Properties predicted by machine learning for known or invented materials (not first-principles results)

[ML-r²SCAN] CoPtMg (P6̄2c, #190): plasmonic quality −ε1/ε2 at 633 nm = 0.36
[ML-r²SCAN] Y2Ir2Sn (Fdd2): plasmonic quality −ε1/ε2 at 633 nm = 0.00